Estimates from a network trained on simulations for materials that may not exist

A (10-14)-oriented surface of rhombohedral PtSr3KO6 (R-3c) was studied in ML-DFT (r2SCAN), where its surface energy per unit area equals 0.90 J m⁻².
A (111)-oriented surface of monoclinic FeTaGe (P2/c) was studied in ML-DFT (PBEsol), where its surface energy per unit area equals 2.19 J m⁻².
A (011)-oriented surface of orthorhombic GaZr3C (Cmcm) was studied in ML-DFT (r2SCAN), where its surface energy per unit area equals 1.96 J m⁻².
Within ML-DFT (r2SCAN), a (110)-oriented surface of orthorhombic Zn3BaO4 (C2221) is found to have a surface energy per unit area of 0.84 J m⁻².
The (010) surface of PbClF5 (P21/m) was studied in ML-DFT (r2SCAN), where its surface energy per unit area equals 0.13 J m⁻².
A (121)-oriented surface of tetragonal CuBa2TeO6 (I4/m) was studied in ML-r2SCAN+U+rVV10, where its surface energy per unit area equals 1.23 J m⁻².
A (100)-oriented surface of orthorhombic BaMg2Se3 (Cmc21) was studied in ML-DFT (r2SCAN), where its surface energy per unit area equals 0.43 J m⁻².
Within ML-r2SCAN+rVV10, a (110)-oriented surface of tetragonal AuKS2 (P4/mbm) is found to have a surface energy per unit area of 0.33 J m⁻².
Within ML-DFT (r2SCAN), a (110)-oriented surface of half-Heusler BiNiGd is found to have a surface energy per unit area of 1.16 J m⁻².
A (130)-oriented surface of orthorhombic Cd3SSe2 (Imm2) was studied in ML-DFT (r2SCAN), where its surface energy per unit area equals 0.43 J m⁻².
The (331) surface of Hf2RuOs (Fm-3m) was studied in ML-r2SCAN+rVV10, where its surface energy per unit area equals 3.20 J m⁻².
Within ML-DFT (r2SCAN), the (100) surface of LiScNiPb (F-43m) is found to have a surface energy per unit area of 1.22 J m⁻².